{"formula": "lanthanum ruthenium silver nitride (La2RuAgN)", "sg": "P4/mmm", "case": "(0 0 1) surface", "xc": "an ML model of the study of adsorption in HSE06+D4 (starting from r²SCAN's structures)", "energy of adsorption of oxygen from D4-corrected HSE06 [eV]": -1.90}
{"formula": "Ag2 Al1 B1 O4", "sg": "P2_1/c", "xc": "ML-r2SCAN", "electron band mass [m_e]": 0.51}
{"formula": "praseodymium nickel oxide (Pr2NiO4)", "sg": "Cmce", "case": "(1 0 0) surface, from the bulk band edges", "xc": "ML-r²SCAN+U", "remark": "4f levels left out", "ionization potential [eV]": 5.28}
{"formula": "Ge6 Li2 O13", "sg": "P-1", "case": "carbon dopant on a germanium site (C(Ge)), in the growth that favours it most", "xc": "ML-r²SCAN with HSE06 band edges", "remark": "further charges may be stable", "formation energy with the Fermi level at midgap [eV]": 1.90}
{"formula": "L21 Co2FeAl (111)/antifluorite Na2O (111)", "xc": "ML-r²SCAN+rVV10 with HSE06 band edges", "remark": "this method failed a lab check", "n-SBH [eV]": 0.49}
{"formula": "K2Rb2OI2", "sg": "I4/mmm", "xc": "ML-r²SCAN+rVV10", "electron band mass [m_e]": 0.38}
{"formula": "lead oxide (PbO)", "sg": "Pbcm", "case": "thallium dopant on a lead site (Tl(Pb))", "xc": "ML-HSE06", "remark": "further charges may be stable", "(0/-) acceptor level above the valence band [eV]": 0.81}
{"formula": "cobalt iron phosphide (CoFeP2)", "sg": "P6_3/mmc", "xc": "ML-r2SCAN", "plasma frequency [eV]": 3.58}
{"formula": "Ni (111) deposited on LaGaO3 (120)", "xc": "ML-r²SCAN+rVV10 with HSE06 band edges", "n-SBH [eV]": 2.49}
{"formula": "B2 Co3 Ga4 Si2 Zr1", "sg": "Amm2", "case": "(0 1 0) surface", "xc": "ML-r2SCAN", "WF [eV]": 4.47}
{"formula": "Al18.5Sr11.7Si10.1O59.7 glass", "xc": "ML-r2SCAN", "remark": "a learned potential made the glass", "estimated band gap (tail states included) [eV]": 4.16}
{"formula": "P63/mmc Li3P(10-10) on F-43m ScNiSb(110)", "xc": "ML-r²SCAN+rVV10 with HSE06 band edges", "valence band lineup (Li3P measured from ScNiSb) [eV]": -1.27}
{"formula": "Mn-Pd-Ga compound Mn2PdGa", "sg": "Pmmn", "xc": "ML-r2SCAN", "B0 [GPa]": 115}
{"formula": "tetragonal Nb5Si3 (110)/tetragonal CuAl2 (211) interface", "xc": "ML-r²SCAN+rVV10", "remark": "this method failed a lab check", "work per unit area to separate the interface into two free surfaces [J m-2]": 3.59}
{"formula": "LaGa0.25Sc0.75O3/BaZrO3 heterojunction on a (001) BaZrO3 substrate", "xc": "an ML model of a dielectric-dependent hybrid + spin-orbit coupling", "remark": "this method failed a lab check", "valence band lineup (LaGa0.25Sc0.75O3 measured from BaZrO3) [eV]": 0.30}
{"formula": "B4 In2 O1 Ti1", "sg": "R-3m", "case": "(10-14) surface", "xc": "ML-r2SCAN", "surface energy per unit area [J m-2]": 0.96}
{"formula": "Lu-Ni-Ru-Pt compound LuNiRu2Pt6", "sg": "P6_3/mmc", "xc": "ML-r2SCAN", "modulus of elasticity in shear [GPa]": 87}
{"formula": "Y-Sc-In compound Y5ScIn3", "sg": "P6_3/mcm", "case": "(11-20) surface", "xc": "ML-r2SCAN", "WF [eV]": 3.58}
{"formula": "calcium telluride (CaTe2)", "sg": "Pna2_1", "case": "(1 1 0) surface", "xc": "ML-r2SCAN", "ionization potential [eV]": 4.97}
{"formula": "Ti2VO", "sg": "P-62m", "xc": "ML-r2SCAN", "estimated band gap [eV]": 0.00}
{"formula": "Mg2Sm2O5–InAs interface", "xc": "ML-r²SCAN with hybrid band edges", "remark": "a learned potential made the glass; this method failed a lab check; 4f levels left out", "conduction band offset (CBO, barrier for electrons) [eV]": 3.03}
{"formula": "Ca2TeO4", "sg": "C2/c", "xc": "ML-r²SCAN+rVV10", "mh [m_e]": 1.70}
{"formula": "As2 Bi4 S3", "sg": "R-3m", "xc": "ML-r²SCAN+rVV10", "formation energy per atom [eV atom⁻¹]": -0.23}
{"formula": "amorphous Mg46Si43Y11 oxynitride with 35% N", "xc": "an ML model of a learned potential", "mass density [g cm⁻³]": 3.19}